Machine-learning estimates for known or invented materials (not first-principles results):

ML-r2SCAN with HSE06 band edges run on Ge₃As₂Te₆ in Cm, point defect Ni_Ge, at the chemical potential limit most favorable to the defect (remark: further charges may be stable) finished: energy of defect formation with the Fermi level at the gap centre = 0.51 eV
ML-r2SCAN+rVV10 with HSE06 band edges run on KNaTe in Pnma, F on Te's site, in the growth that favours it most (remark: further charges may be stable) finished: energy of defect formation with the Fermi level at the gap centre = 0.73 eV
an ML model of the study of a defect (r2SCAN, against HSE06's band edges) run on Ag₃TaTe₃Se in Cmc2₁, point defect Hᵢ (remark: further charges may be stable) finished: formation energy of the defect with the Fermi level at mid-gap, under growth conditions that favour it = 1.73 eV
ML-r2SCAN with HSE06 band edges run on CsCN in R3m, interstitial Al, in the growth that favours it most (remark: further charges may be stable) finished: energy of defect formation with the Fermi level at the gap centre = 2.94 eV
ML-r2SCAN+rVV10 with HSE06 band edges run on SrMg₂Bi₂ in P3̄m1, point defect Co_Mg, at the chemical potential limit most favorable to the defect (remark: further charges may be stable) finished: energy of defect formation with the Fermi level at the gap centre = 1.40 eV
ML-r2SCAN with HSE06 band edges run on dimagnesium germanide in Fm3̄m, point defect Co_Mg, at the chemical potential limit most favorable to the defect (remark: further charges may be stable) finished: energy of defect formation with the Fermi level at the gap centre = 1.40 eV
ML-r2SCAN with HSE06 band edges run on Ca₄TiN₄ in P1̄, point defect Te_N, at the chemical potential limit most favorable to the defect (remark: further charges may be stable) finished: energy of defect formation with the Fermi level at the gap centre = 2.14 eV
ML-r2SCAN with HSE06 band edges run on ScAlCO in P6₃mc, point defect Zr_Sc, at the chemical potential limit most favorable to the defect (remark: further charges may be stable) finished: energy of defect formation with the Fermi level at the gap centre = 0.29 eV
an ML model of the study of a defect (r2SCAN+rVV10, against HSE06's band edges) run on antimony(III) selenide in R3̄m, point defect Hᵢ (remark: further charges may be stable) finished: formation energy of the defect with the Fermi level at mid-gap, under growth conditions that favour it = 1.36 eV
ML-r2SCAN with HSE06 band edges run on BaCF in C2/m, interstitial Cd, in the growth that favours it most (remark: further charges may be stable) finished: energy of defect formation with the Fermi level at the gap centre = 1.94 eV
an ML model of the study of a defect (r2SCAN+rVV10, against HSE06's band edges) run on MgSnAsSb in I212121, Co on Sn's site (remark: further charges may be stable) finished: formation energy of the defect with the Fermi level at mid-gap, under growth conditions that favour it = 2.45 eV
ML-r2SCAN with HSE06 band edges run on Li2W2O7 in P-1, P on O's site, in the growth that favours it most (remark: further charges may be stable) finished: energy of defect formation with the Fermi level at the gap centre = 3.73 eV
an ML model of the study of a defect (r2SCAN+rVV10, against HSE06's band edges) run on Bi₃SbTe₆ in P2₁/m, point defect Hᵢ (remark: further charges may be stable) finished: formation energy of the defect with the Fermi level at mid-gap, under growth conditions that favour it = 1.28 eV
an ML model of the study of a defect (r2SCAN+rVV10, against HSE06's band edges) run on Be₃Al₈As₆P₄ in I4̄2m, point defect Clᵢ (remark: further charges may be stable) finished: formation energy of the defect with the Fermi level at mid-gap, under growth conditions that favour it = 3.66 eV
ML-r2SCAN+rVV10 with HSE06 band edges run on AgIn₅Te₈ in P4̄2m, point defect Vac_Te, at the chemical potential limit most favorable to the defect (remark: further charges may be stable) finished: energy of defect formation with the Fermi level at the gap centre = 1.32 eV
ML-r2SCAN with HSE06 band edges run on strontium molybdate(VI) in P2₁/c, point defect I_O, at the chemical potential limit most favorable to the defect (remark: further charges may be stable) finished: energy of defect formation with the Fermi level at the gap centre = 1.47 eV
ML-r2SCAN with HSE06 band edges run on ZnRh₂Se₄ in Fd3̄m, point defect Co_Rh, at the chemical potential limit most favorable to the defect (remark: further charges may be stable) finished: energy of defect formation with the Fermi level at the gap centre = 0.49 eV
ML-r2SCAN with HSE06 band edges run on NaGaW2O8 in P2/c, interstitial H, in the growth that favours it most (remark: further charges may be stable) finished: energy of defect formation with the Fermi level at the gap centre = -0.25 eV
ML-r2SCAN with HSE06 band edges run on Sm₆UO₁₂ in R3̄, point defect N_O, at the chemical potential limit most favorable to the defect (remark: further charges may be stable) finished: energy of defect formation with the Fermi level at the gap centre = 2.72 eV
ML-r2SCAN with HSE06 band edges run on Ba3SrTc2N6 in P-3m1, interstitial N, in the growth that favours it most (remark: further charges may be stable) finished: energy of defect formation with the Fermi level at the gap centre = 2.01 eV
ML-r2SCAN+rVV10 with HSE06 band edges run on AgCuInGaTe4 in I-4, Si on Ga's site, in the growth that favours it most (remark: further charges may be stable) finished: energy of defect formation with the Fermi level at the gap centre = 0.64 eV
ML-r2SCAN with HSE06 band edges run on La₂ZnO₄ in P4/nmm, point defect Li_Zn, at the chemical potential limit most favorable to the defect (remark: further charges may be stable) finished: energy of defect formation with the Fermi level at the gap centre = -0.25 eV
ML-r2SCAN+rVV10 with HSE06 band edges run on PoLaAgSe2S in P-1, S vacancy, in the growth that favours it most (remark: further charges may be stable) finished: energy of defect formation with the Fermi level at the gap centre = 1.57 eV
ML-r2SCAN+rVV10 with HSE06 band edges run on GaSe in R3m, F on Se's site, in the growth that favours it most (remark: further charges may be stable) finished: energy of defect formation with the Fermi level at the gap centre = 1.62 eV